Estimates for ideal, clean interfaces

When a film of hexagonal molybdenum monocarbide (10-10) on hexagonal vanadium diboride (10-11) is calculated with surrogate r2SCAN+rVV10, the work of separation (WoS) is 4.07 J/m^2.